Surrogate-model predictions

{"compound": "zinc-blende ZnSe", "system": "one B atom in place of a host Zn atom paired with Ga substituting for Zn at nearest-neighbour distance", "method": "ML-estimated HSE06", "remark": "shallow levels aren't counted", "thermodynamic charge transition level (+2/0) from the valence band [eV]": 2}